formula, space group, system, method, ionization potential (IP) [eV]
(010) monoclinic Mg2GeSiN4 surface, No. 7, -, ML-r2SCAN+rVV10, 5.10
NaLaSnO4, Pnma, (110) surface, ML-r2SCAN, 5.32